Rough figures, taken from calculations and perturbed at random.

Our approximate r2SCAN+rVV10 with HSE06 band edges estimate of the hole barrier from the lower sheet into the upper for 1L-CaFI/1L-MoS<sub>2</sub> (remark: this method failed a lab check: barrier for holes) is 1.22 eV.
The value we adopt for the approximate HSE06 metastable transition level above valence band (+1/0) of interstitial H in alpha-quartz GeO2 (P3121) is 4.7 eV.
With the approximate r2SCAN+rVV10 functional, the unrelaxed work of separation for monolayer WSe2 on Pd(111) works out to about 0.8 J/m².
The approximate r2SCAN result for the partition energy (inside Ge less inside Si) of substitutional In on Ge or Si sites at the Ge/Si(111) interface (1.95×10¹⁴ cm⁻²) is -0.56 eV.
Going by approximate HSE06 + SOC, the hole barrier from the first layer into the second for In0.6875Al0.3125As/AlAs0.5Sb0.5 on InP(110) should be -0.2 eV.
